Estimates for ideal, clean interfaces

1. film of rhombohedral Al$_{4}$C$_{3}$(0001) on rhombohedral MgPSe$_{3}$(0001): estimated r²SCAN+rVV10 separation work 0.4 J/m2
2. film of hexagonal BaAg$_{5}$(11$\bar{2}$1) on hexagonal MoN(11$\bar{2}$0): estimated r²SCAN+rVV10 separation work 2.1 J/m2
3. film of α-V$_{3}$S(101) on W5Si3-type V$_{5}$Si$_{3}$(101): estimated r²SCAN+rVV10 separation work 4.8 J/m2
4. Cmcm VB(001) on I-4 Zr3Te(101): estimated r²SCAN+rVV10 separation work 3.8 J/m2
5. film of tetragonal CoGa$_{3}$(111) on tetragonal FeNi(101): estimated r²SCAN+rVV10 separation work 3.1 J/m2
6. film of cubic CoSi$_{2}$(111) on hexagonal NbSi$_{2}$(0001): estimated r²SCAN+rVV10 separation work 3 J/m2
7. film of trigonal SrMg$_{2}$Sb$_{2}$(10$\bar{1}$1) on orthorhombic Si$_{2}$N$_{2}$O(010): estimated r²SCAN+rVV10 separation work 1.7 J/m2
8. film of tetragonal Bi$_{2}$OS$_{2}$(001) on orthorhombic Zn$_{2}$SnO$_{4}$(001) [spinel (100)]: estimated r²SCAN+rVV10 separation work 0.7 J/m2
9. film of bcc Cr(110) on rhombohedral NaHoS$_{2}$(0001): estimated r²SCAN+rVV10 (remark: this method failed a lab check: work of separation) separation work 1.2 J/m2
10. film of tetragonal MoO$_{2}$(101) on hexagonal BN(0001): estimated r²SCAN+rVV10 (remark: this method failed a lab check: work of separation) separation work 0.4 J/m2
11. film of tetragonal NbPd$_{3}$(101) on tetragonal FePd(101): estimated r²SCAN+rVV10 separation work 3.9 J/m2
12. C2/m NbAs2(001) on P42/mnm IrO2(100): estimated r²SCAN+rVV10 separation work 4.1 J/m2